Machine-learning estimates for materials that may not exist (not first-principles results):

Ti3Ga/F-terminated diamond(100) | ML-r²SCAN with HSE06 band edges (remark: this method failed a lab check) | Φ_Bn: 0.6 eV
SrSn0.5Zr0.5O3–Ag0.5K0.5TaO3 heterointerface, strained to NdGaO3 (001) | an ML model of a dielectric-dependent hybrid+SOC (remark: this method failed a lab check) | ΔE_v (SrZr0.5Sn0.5O3 relative to K0.5Ag0.5TaO3): -0.9 eV
LaInO3/LaAl0.5Y0.5O3 on NdGaO3(001) | an ML model of a dielectric-dependent hybrid+SOC (remark: this method failed a lab check) | ΔE_v (LaInO3 relative to LaAl0.5Y0.5O3): 0.4 eV
amorphous 47.1ZnO-37.9SnO2-14.9Al2O3 (mol%) | ML-r²SCAN+rVV10 (remark: a learned potential made the glass) | tensile modulus: 121 GPa
amorphous Te9Si8As3Se80 | ML-HSE06 (remark: a learned potential made the glass) | estimated E_gap (excl. tail states): 2.1 eV
NiTcSb2O6 (C2/c) | ML-r²SCAN+U | electron effective mass: 5 mₑ
Sb2Te(0001)/CaAl4O7(100) contact | ML-r²SCAN+rVV10 with HSE06 band edges (remark: this method failed a lab check) | Φ_Bn: 3.0 eV
single-layer InSe contacted by Rh(100) | ML-r²SCAN+rVV10 | unrelaxed work of separation W_sep: 1.9 J/m^2
Ir15La3Se2S7 (Cmmm), (010) facet | ML-r²SCAN | E_vac − E_F: 4.4 eV
NiIn3 (P42/mnm), (001) surface | ML-r²SCAN | E_vac − E_F: 4.2 eV
InLiK2P2 (Ibam) | ML-HSE06 | high-frequency dielectric constant: 6.0
Zr2Cu4AgGa3 (P-4m2) | ML-r²SCAN | bare plasma frequency ω_pl: 4.4 eV